Calculated results with some random noise added

Q: What does approximate HSE06 give for the first-neighbour pair formed by As occupying one C site and the H interstitial in diamond?
A: The association energy for As_C(+1) + H_i(-1) → As_C–H_i(0) is 1.27 eV.

Task: estimate the approximate HSE06 result for a single H interstitial as a nearest neighbour of a single O vacancy in HfZrO4 (Pc) (an ordered alloy) (remark: the atom fills the vacancy).
Answer: +3/+1 ionization level above the VBM 2.4 eV

Task: estimate the approximate HSE06 result for substitutional Ti on the In site adjacent to an extra H atom between lattice sites in bixbyite In2O3 (Ia-3).
Answer: binding energy (positive if they attract) (between neutral defects) -0.42 eV

Task: estimate the approximate HSE06 result for a complex of a C_N substitution and the N vacancy in orthorhombic Si2N2O (remark: C_N–v_N can rearrange into a lower defect).
Answer: ε(+3/+2) referenced to the valence band edge 0.88 eV

Task: estimate the approximate HSE06 result for substitutional Al on the Zn site with the In vacancy as its nearest neighbour in InGaZnO4 (P2/m) (an ordered alloy) (remark: Al_Zn–v_In(+1) can rearrange into a lower defect; the host may rearrange around Al_Zn–v_In(+1); Al_Zn–v_In can rearrange into a lower defect; the host may rearrange around v_In(0)).
Answer: binding energy for Al_Zn(+1) + v_In(0) → Al_Zn–v_In(+1) 0.08 eV

Task: estimate the approximate HSE06 result for the In_Ga-O_i pair in beta-Ga2O3.
Answer: thermodynamic charge transition level (+1/0) from the valence band 1.87 eV

Task: estimate the approximate HSE06 result for a single Sn atom replacing Hf directly beside one S atom in place of a host O atom in m-HfO2 (remark: a level of S_O–Sn_Hf may be missing).
Answer: energy gain upon S_O(0) + Sn_Hf(-2) → S_O–Sn_Hf(-2) 0.51 eV

Q: What does approximate HSE06 give for a complex of Mg in place of one Si atom and a V_Si vacancy in 4H-SiC (P63mc) (remark: Mg_Si–v_Si(-2) can rearrange into a lower defect; Mg_Si–v_Si(-3) can rearrange into a lower defect; Mg_Si–v_Si can rearrange into a lower defect)?
A: The E_C − ε(-2/-3) is 1.06 eV.

Q: What does approximate HSE06 give for In on the Si sublattice directly beside one C atom in place of a host Si atom in diamond cubic Si (Fd-3m)?
A: The 0/-1 transition level relative to the CBM (downward) is 1.02 eV.

Task: estimate the approximate HSE06 result for a nearest-neighbor pair of titanium substituting for magnesium and sodium in place of one magnesium atom in rock-salt MgO.
Answer: Fermi-level-dependent binding energy at the valence band's top 0.65 eV

Task: estimate the approximate r2SCAN result for the +4 state of Si interstitial in quartz-type GeO2 (remark: The lowest form's or the saddle's largest moves, in the smaller cell and then in HSE06, add up to over 0.8 Å, so HSE06's value is less sure).
Answer: hopping barrier for long-range diffusion (along [0 0 1]) 1.09 eV

Q: What does approximate HSE06 give for C at a Si site next to a Cu_i interstitial in quartz (SiO2) (P3221) (remark: C_Si–Cu_i can rearrange into a lower defect)?
A: The binding energy (positive if they attract) (C_Si(0) + Cu_i(+1) → C_Si–Cu_i(+1)) is 0.65 eV.

Q: What does approximate HSE06 give for Ti in place of one Al atom paired with an Y atom occupying an Al site in α-Al2O3?
A: The -1/-2 level, VBM-referenced is 8.32 eV.

Q: What does approximate HSE06 give for substitutional Cl on the S site with the C-on-S substitution as its nearest neighbour in 2H-MoS2?
A: The binding energy (positive if they attract) (between neutral defects) is 0.68 eV.

Q: What does approximate HSE06 give for a nearest-neighbor pair of Sn replacing a Zn atom and a Mg_Zn substitution in wurtzite ZnO?
A: The binding energy (positive if they attract) (Fermi level at mid-gap) is 0.01 eV.

Task: estimate the approximate r2SCAN result for La_i in charge state +3 in Y3Al5O12 (garnet) (remark: r2SCAN's barrier changed by -0.34 eV from the smaller supercell to the larger, so it may not be converged in the cell's size; In r2SCAN a form with the displaced host atom further from the guest, or the host further rearranged, lies up to 0.4 eV below the lowest compact form).
Answer: energy barrier for diffusion (excluding formation) (in all three dimensions) 2.77 eV

Task: estimate the approximate r2SCAN result for Cl atom at an interstitial site with charge -1 in Cu2O (cuprite) (remark: The lowest form's or the saddle's largest moves, in the smaller cell and then in HSE06, add up to over 0.8 Å, so HSE06's value is less sure).
Answer: migration barrier (in all three dimensions) 0.2 eV

Task: estimate the approximate r2SCAN result for the +1 state of H(i) in Ge (Fd-3m) (diamond-cubic).
Answer: migration barrier (in all three dimensions) 0.71 eV

Q: What does approximate HSE06 give for Cu atom at an interstitial site in charge state +2 in YF3 (orthorhombic, unpaired electrons: 1)?
A: The kinetic barrier to long-range diffusion (along [0 1 0]) is 1.29 eV.

Q: What does approximate HSE06 give for Ag on the Cd site next to substitutional As on the Te sublattice in sphalerite-type CdTe (remark: the host may rearrange around As_Te(+1))?
A: The pair binding energy for a Fermi level at the valence band's top is 0.95 eV.

Q: What does approximate HSE06 give for a nearest-neighbor pair of a vacant O site and F at an O site in rutile SnO2?
A: The equilibrium binding energy at the conduction band's bottom is 0.37 eV.

Q: What does approximate HSE06 give for substitutional Ti on the Hf site as a nearest neighbour of the Y_Hf substitutional defect in HfSiO4 (I41/amd)?
A: The binding energy (positive if they attract) (Ti_Hf(0) + Y_Hf(-1) → Ti_Hf–Y_Hf(-1)) is 0.17 eV.

Q: What does approximate HSE06 give for Cl on O's site next to N on O's site in monoclinic ZrO2 (remark: Cl_O–N_O(+5) may not be converged)?
A: The ε(+5/+3) referenced to the valence band edge is 1.34 eV.

Task: estimate the approximate HSE06 result for Zn on interstitial sites in charge state +2 in wurtzite BeO.
Answer: diffusion barrier (within the (0 0 1) plane) 1.07 eV